Rough figures, taken from calculations and perturbed at random

The interstitial C atom in the +4 charge state in GeO2 (rutile) was studied in approximate r2SCAN, where its migration barrier (along [0 0 1]) equals 1 eV.

The interstitial Ge atom carrying total charge +4 in rutile SnO2 was studied in approximate r2SCAN, where its diffusion barrier (along [0 0 1]) equals 0.7 eV.

Migration of interstitial Mg in ZrO2 in P21/c (monoclinic, charge +2) was studied in approximate r2SCAN, where its migration barrier (in all three dimensions) equals 2.36 eV.

Within approximate r2SCAN, the La_Ti–V_Ti complex in the -5 charge state in TiO2 (rutile) (remark: The guest and the vacancy have formal charges of one sign, so they may repel, and be kept together only by the definition) is found to have a hopping barrier for long-range diffusion (in all three dimensions) of 2.09 eV.

Interstitial Sn diffusion in ZnO in P63mc (wurtzite, charge +4) was studied in approximate r2SCAN (remark: r2SCAN's barrier changed by +0.32 eV from the smaller supercell to the larger, so it may not be converged in the cell's size; In r2SCAN another form that isn't compact lies up to 0.3 eV below the one that the barrier counts from), where its diffusion barrier (within the (0 0 1) plane) equals 1.45 eV.

Within approximate HSE06, diffusing S interstitials carrying total charge -2 in rhombohedral YOF (remark: In r2SCAN a form with the displaced host atom further from the guest, or the host further rearranged, lies up to 0.2 eV below the lowest compact form) is found to have a migration barrier (within the (0 0 1) plane) of 1.49 eV.

Within approximate r2SCAN, S on interstitial sites in charge state -2 in Al2O3 (corundum) is found to have a long-range migration barrier (in all three dimensions) of 2.57 eV.

Within approximate HSE06, interstitial P diffusion in ZrSiO4 in I41/amd (zircon-type, charge -1) is found to have a long-range migration barrier (along [0 0 1]) of 1.31 eV.